# ML estimates for real and hypothetical materials

Crystal; Symmetry; Theory; G-modulus [GPa]
U2MnPt4Sb3; P2_12_12_1, #19; ML-DFT (r2SCAN); 31
Np3Ga4ReSn3Os6; P4_2mc, #105; ML-DFT (r2SCAN); 75
SrMnRuP2; I-4m2, #119; ML-DFT (r2SCAN); 44
Mg3InFe3Cu8Bi; P4/mbm; ML-DFT (r2SCAN); 38